Estimates from a network trained on simulations for possibly hypothetical materials

Li10H12Cl2S4 (space group P21/c, #14) by ML-r²SCAN+rVV10 → energy of formation -0.86 eV per atom
Pm-3m ScPt3(110) on Pnma Sr2Si(100) by ML-r²SCAN+rVV10 (remark: this method failed a lab check) → work of separation 2.91 J/m²